Surrogate-model predictions

crystal & method & interfacial work of separation [J m-2] \\
\hline
film of tetragonal TiGa$_3$(101) on orthorhombic PtSi(011) & estimated r2SCAN+rVV10 & 2.4 \\